Properties predicted by machine learning for possibly hypothetical materials

When glassy SiO2-B2O3-CaO (molar ratio 82.9:10.5:6.6) is calculated with ML-r2SCAN+rVV10 (remark: a learned potential made the glass), the density is 2.21 g/cm³.
When glassy B2O3-WO3-P2O5 (molar ratio 60.3:34.7:5) is calculated with ML-r2SCAN+rVV10 (remark: a learned potential made the glass), the density is 3.20 g/cm³.
We ran ML-r2SCAN+rVV10 on glassy Al2O3-HfO2-TiO2-SrO (molar ratio 28.2:56.4:9:6.4) (remark: a learned potential made the glass) and found that its density is 6.46 g/cm³.
When melt-quenched amorphous Fe44Si21Co20P15 is calculated with ML-r²SCAN (remark: a learned potential made the glass), the density is 6.80 g/cm³.
When amorphous La77Cu23 oxide is calculated with ML-r2SCAN+rVV10 (remark: a learned potential made the glass), the density is 6.19 g/cm³.
We ran ML-r2SCAN+rVV10 on glassy Hf0.49Al0.45Si0.06O1.18N0.39 (remark: a learned potential made the glass) and found that its density is 6.88 g/cm³.
We ran ML-r²SCAN on melt-quenched amorphous Co69B18Si13 (remark: a learned potential made the glass) and found that its density is 7.79 g/cm³.
We ran ML-r2SCAN+rVV10 on glassy SiO2-La2O3-B2O3 (molar ratio 78.8:15.2:6.1) (remark: a learned potential made the glass) and found that its density is 3.45 g/cm³.
When glassy Se57Si35Sb8 is calculated with ML-r2SCAN+rVV10 (remark: a learned potential made the glass), the density is 3.52 g/cm³.
We ran ML-r2SCAN+rVV10 on amorphous Ag64Co22Sr7Ge7 oxide (remark: a learned potential made the glass) and found that its density is 6.84 g/cm³.
We ran ML-r2SCAN+rVV10 on amorphous B10Te67Se23 (remark: a learned potential made the glass) and found that its density is 5.17 g/cm³.
When glassy Ga2O3-HfO2 (molar ratio 58.7:41.3) is calculated with ML-r2SCAN+rVV10 (remark: a learned potential made the glass), the density is 6.45 g/cm³.
When glassy Al2O3-B2O3-SiO2 (molar ratio 31.8:23.3:45) is calculated with ML-r2SCAN+rVV10 (remark: a learned potential made the glass), the density is 2.39 g/cm³.
When amorphous Sb5S63Se32 is calculated with ML-r2SCAN+rVV10 (remark: a learned potential made the glass), the density is 2.96 g/cm³.
When glassy Hf0.53Zr0.47O2 is calculated with ML-r2SCAN+rVV10 (remark: a learned potential made the glass), the density is 7.64 g/cm³.
When glassy SiO2-GeO2-Al2O3-ZrO2 (molar ratio 65.6:22.9:4.2:7.3) is calculated with ML-r2SCAN+rVV10 (remark: a learned potential made the glass), the density is 2.74 g/cm³.
When amorphous Ti92Cu8 oxide is calculated with ML-r2SCAN+rVV10 (remark: a learned potential made the glass), the density is 4.04 g/cm³.
When amorphous Se25Ge21P54 is calculated with ML-r2SCAN+rVV10 (remark: a learned potential made the glass), the density is 3.49 g/cm³.
We ran ML-r2SCAN+rVV10 on amorphous Bi82Ta18 oxide (remark: a learned potential made the glass) and found that its density is 8.48 g/cm³.
When glassy Te45Ga35Sr15As5 is calculated with ML-r2SCAN+rVV10 (remark: a learned potential made the glass), the density is 5.17 g/cm³.
When glassy Se49As23Sb15Ge13 is calculated with ML-r2SCAN+rVV10 (remark: a learned potential made the glass), the density is 4.74 g/cm³.
When glassy Se83Te13Ge4 is calculated with ML-r2SCAN+rVV10 (remark: a learned potential made the glass), the density is 4.45 g/cm³.
We ran ML-r2SCAN+rVV10 on glassy ZnO-GeO2-MgO (molar ratio 53:30:17) (remark: a learned potential made the glass) and found that its density is 4.79 g/cm³.
When glassy Se55Al27Zn18 is calculated with ML-r2SCAN+rVV10 (remark: a learned potential made the glass), the density is 4.10 g/cm³.
When melt-quenched amorphous W57Ta23B20 is calculated with ML-r²SCAN (remark: a learned potential made the glass), the density is 16.54 g/cm³.
When amorphous Ta69Co31 oxide is calculated with ML-r2SCAN+rVV10 (remark: a learned potential made the glass), the density is 7.26 g/cm³.
We ran ML-r2SCAN+rVV10 on glassy Y2O3-TiO2 (molar ratio 75.4:24.6) (remark: a learned potential made the glass) and found that its density is 5.00 g/cm³.
We ran ML-r2SCAN+rVV10 on glassy Y2O3-MgO-SiO2 (molar ratio 24.2:43.5:32.3) (remark: a learned potential made the glass) and found that its density is 3.93 g/cm³.
We ran ML-r2SCAN+rVV10 on amorphous Sn59In24Hf17 oxide (remark: a learned potential made the glass) and found that its density is 7.15 g/cm³.
We ran ML-r2SCAN+rVV10 on glassy La2O3-ZnO-SnO2-Ga2O3 (molar ratio 26.6:42.9:27.3:3.2) (remark: a learned potential made the glass) and found that its density is 6.16 g/cm³.
We ran ML-r2SCAN+rVV10 on glassy Te43Ge23Se19Ga15 (remark: a learned potential made the glass) and found that its density is 5.17 g/cm³.
We ran ML-r2SCAN+rVV10 on glassy B2O3-SiO2-Nb2O5 (molar ratio 51.2:34.7:14) (remark: a learned potential made the glass) and found that its density is 2.49 g/cm³.